Machine-learning estimates, not calculations

estimated HSE06 hybrid DFT run on m-hafnium oxide, complex of F at the O position and P at the O position (F_O–P_O) (remark: shallow levels aren't counted) finished: (4+/2+) CTL above the VBM = 2.13 eV
ML-HSE06 hybrid DFT run on α-alumina (space group R-3c), complex of an interstitial Fe atom and an interstitial Ni atom (Fe_i–Ni_i) (remark: shallow levels aren't counted) finished: (3+/2+) CTL above the VBM = 2.54 eV
ML-estimated HSE06 hybrid DFT run on wurtzite AlN (space group P63mc), Ba on Al's site next to Zn on Al's site (remark: shallow levels aren't counted) finished: (2+/+) CTL above the VBM = 0.03 eV
estimated HSE06 hybrid DFT run on bixbyite indium oxide (space group Ia-3), complex of Li at the In position and an O monovacancy (Li_In–V_O) (remark: shallow levels aren't counted) finished: (+/0) CTL above the VBM = 0.68 eV
ML-predicted HSE06 hybrid DFT run on zinc oxide, complex of Al at the Zn position and an interstitial N atom (Al_Zn–N_i) (remark: shallow levels aren't counted) finished: (+/0) CTL above the VBM = 0.99 eV